Surrogate-model predictions

estimated r2SCAN gives Nb migration by the interstitial mechanism in Sc2O3 [Ia-3] (bixbyite, charge +5) a migration barrier of 2.25 eV. surrogate HSE06 predicts that I diffusing interstitially in wurtzite AlN (+1 charge state) has a migration barrier of 1.35 eV.